# Surrogate-model predictions for known or invented materials

ML-r2SCAN+rVV10 with HSE06 band edges gives P63mc AlN(11-20) on F-43m BN(100) a valence band lineup (film measured from the substrate) of -0.80 eV. ML-r2SCAN+rVV10 with HSE06 band edges gives Immm CsS(101) on F-43m InAs(110), fit 2 a valence band lineup (film measured from the substrate) of -0.75 eV. ML-r2SCAN+rVV10 with HSE06 band edges gives an I-42d CdGeAs2 (101)/Fm-3m CaF2 (110) junction a valence band lineup (film measured from the substrate) of 4.91 eV. ML-r2SCAN+rVV10 with HSE06 band edges gives a Pnma BaCO3 (001)/I4/mmm SrO2 (001) junction a valence band lineup (film measured from the substrate) of -0.42 eV. ML-r2SCAN+rVV10 with HSE06 band edges predicts that R-3m RbSmO2(10-14) on P42/mnm SnO2(110) (remark: 4f levels left out) has a valence band lineup (film measured from the substrate) of 1.62 eV. ML-r2SCAN+rVV10 with HSE06 band edges gives Pnma YCuS2(001) on R-3m Ba3V2O8(01-12) a valence band lineup (film measured from the substrate) of 2.57 eV. ML-r2SCAN+rVV10 with HSE06 band edges gives Fm-3m GeTe(111) on P63/mmc YSF(0001) a valence band lineup (film measured from the substrate) of 2.53 eV. ML-r2SCAN+rVV10 with HSE06 band edges predicts that a P2/c ZnWO4 (010)/P-3m1 CaMg2Bi2 (10-11) junction has a valence band lineup (film measured from the substrate) of -4.56 eV. ML-r2SCAN+rVV10 with HSE06 band edges gives a P4/mmm K2PtCl4 (100)/P-43m Cu3NbS4 (110) junction a valence band lineup (film measured from the substrate) of -1.00 eV. ML-r2SCAN+rVV10 with HSE06 band edges gives Fdd2 Ba3P4(110) on Pna21 BiInO3(100) a valence band lineup (film measured from the substrate) of 2.03 eV. ML-r2SCAN+rVV10 with HSE06 band edges predicts that P42/nmc HfO2(101) on P-3m1 Mg3Sb2(01-11), fit 2 has a valence band lineup (film measured from the substrate) of -4.52 eV. ML-r2SCAN+rVV10 with HSE06 band edges predicts that a F-43m GaSb (110)/Fm-3m CaTe (100) junction, lattice match 2 has a valence band lineup (film measured from the substrate) of 0.76 eV. ML-r2SCAN+rVV10 with HSE06 band edges predicts that a P42/mmc PtS (100)/C2/m Ga4GeO8 (20-1) junction has a valence band lineup (film measured from the substrate) of 3.85 eV. ML-r2SCAN+rVV10 with HSE06 band edges predicts that I-43m Li3NbO4(100) on Fm-3m MgS(100) has a valence band lineup (film measured from the substrate) of -2.39 eV. ML-r2SCAN+rVV10 with HSE06 band edges gives a P-3m1 TiS2 (0001)/Pnma MoO3 (100) junction a valence band lineup (film measured from the substrate) of 2.79 eV. ML-r2SCAN+rVV10 with HSE06 band edges gives a F-43m AgI (110)/Cmc21 BaMgF4 (010) junction a valence band lineup (film measured from the substrate) of 4.23 eV. ML-r2SCAN+rVV10 with HSE06 band edges gives R-3 MgPSe3(0001) on P42/mnm GeO2(101) a valence band lineup (film measured from the substrate) of 1.85 eV. ML-r2SCAN+rVV10 with HSE06 band edges predicts that a P21/m HfS3 (001)/Cmc21 Rb2S3 (110) junction has a valence band lineup (film measured from the substrate) of -1.29 eV. ML-r2SCAN+rVV10 with HSE06 band edges predicts that a P63/mmc BN (0001)/P-1 HfZrO4 (001) [baddeleyite (001)] junction has a valence band lineup (film measured from the substrate) of 1.65 eV. ML-r2SCAN+rVV10 with HSE06 band edges predicts that a P-1 Fe3Al2Si3 (001)/I4/mmm Sm2O2Te (102) junction (remark: 4f levels left out) has a valence band lineup (film measured from the substrate) of 1.05 eV. ML-r2SCAN+rVV10 with HSE06 band edges predicts that Fm-3m CaO(100) on I4/mmm Dy2O2Te(103) (remark: 4f levels left out) has a valence band lineup (film measured from the substrate) of -2.29 eV. ML-r2SCAN+rVV10 with HSE06 band edges predicts that Pmc21 AlInN2(110) [wurtzite (10-10)] on I-42d ZnGeAs2(101) has a valence band lineup (film measured from the substrate) of -1.68 eV. ML-r2SCAN+rVV10 with HSE06 band edges gives a Pm-3m KMgF3 (100)/Cmce BaB2Se6 (001) junction a valence band lineup (film measured from the substrate) of -3.49 eV. ML-r2SCAN+rVV10 with HSE06 band edges predicts that a P212121 BaSiO3 (001)/Immm Rb2PtS2 (011) junction has a valence band lineup (film measured from the substrate) of -2.70 eV.